Machine-learned estimates follow: all values approximate what the named method would give, and none is a calculation or measurement. Some random noise has been added.

The ML-r2SCAN result for the best-site segregation energy (interface minus semiconductor interior) of Te on the Si sublattice placed at the YGe (CrB type)-on-Si (110) interface (remark: an idealized interface) is about -2.6 eV.
Using ML-r2SCAN, we find that the segregation energy (best interface site versus semiconductor bulk, negative values favour pile-up) for P on a host lattice site at the plane of contact between IrO₂ (rutile type) and Si (110) (remark: an idealized interface) is about -0.7 eV.
ML-r2SCAN bulk-to-interface transfer energy (dopant energy at the best interface site minus that in the semiconductor) for substitutional P at the SiGe (110) face beneath a layer of NbPt₂ (remark: an idealized interface): about -1.2 eV.
According to ML-r2SCAN, the interfacial dopant segregation energy for Be on the Ge sublattice at the boundary between Ge (111) and a film of In (remark: an idealized interface) equals -0.09 eV.
Going by ML-r2SCAN, the segregation energy (negative when the best interface site is more stable than a site inside the semiconductor) for Pd at an interstitial site sitting between the RhSi film and the Ge (100) surface (remark: an idealized interface) should be -1.4 eV.
System: vanadium at an interstitial site at the interface of Si (111) with an overlayer of Ir₂Si (remark: an idealized interface); functional: ML-r2SCAN; segregation energy (energy change on moving the dopant from inside the semiconductor to its most stable interface site): about -1.99 eV.
For a single Ti interstitial at the interface of Si (100) with an overlayer of ScNiSi (relaxed from COD 1523283) (remark: an idealized interface), ML-r2SCAN gives the segregation energy (energy change on moving the dopant from inside the semiconductor to its most stable interface site) as about -1.7 eV.
